Estimates from a network trained on simulations for possibly hypothetical materials.

We ran ML-r²SCAN+rVV10 on MnGaInTe3 (space group P21/m) and found that its volume is 30.2 Å³/atom.

We ran ML-r²SCAN on Na6Cr5Os5Pb4 (space group #10) and found that its volume is 21.9 Å³/atom.